Predictions of a model fitted to DFT:

ML-DFT-PBEsol run on Mo3N6O6Sr3Y2 (Ia-3, #206) finished: incompressibility = 103 GPa
ML-DFT-r2SCAN run on FeIn2Sn (P4/mmm, #123) finished: incompressibility = 64 GPa
ML-DFT-PBEsol run on Au18BeCS4Zr30 (P31m, #157) finished: incompressibility = 140 GPa
ML-DFT-r2SCAN run on Ca2LiMg3 (P321, #150) finished: incompressibility = 25.5 GPa
ML-DFT-r2SCAN run on BCoGa4Si6Y3 (I-4m2, #119) finished: incompressibility = 101 GPa
ML-DFT-r2SCAN run on Au3MoZr4 (P4/mmm, #123) finished: incompressibility = 144 GPa
ML-DFT-r2SCAN run on BaSiSnZn2 (F-43m, #216) finished: incompressibility = 54 GPa
ML-DFT-r2SCAN run on Tl5Gd3O12 (P-3m1) finished: incompressibility = 131 GPa
ML-r²SCAN+rVV10 run on CsH2O4Ta (P2_1, #4) finished: incompressibility = 27.8 GPa
ML-r²SCAN+U run on Ni15O30Se2Te3 (R-3, #148) finished: incompressibility = 140 GPa
ML-DFT-r2SCAN run on Co3MoNb3OsTi4 (I4/mmm, #139) finished: incompressibility = 189 GPa
ML-r²SCAN+U run on Be2FeTiO6 (P4/mmm) finished: incompressibility = 217 GPa
ML-DFT-r2SCAN run on Ge2Y3 (R-3, #148) finished: incompressibility = 66 GPa
ML-DFT-r2SCAN run on B3C9Y2Zr8 (Cmcm, #63) finished: incompressibility = 199 GPa
ML-r²SCAN+rVV10 run on C12H8CoN4O2 (P2_1/c, #14) finished: incompressibility = 21.7 GPa
ML-DFT-r2SCAN run on CaHfNi4Si4 (P-4m2) finished: incompressibility = 149 GPa